Neural-network predictions for materials that may not exist (not simulated directly).

ML-r2SCAN+rVV10 shifted to the HSE06 gap predicts that F10 Te2 Zn1 [Ibam] has a 589 nm refractive index of 1.64.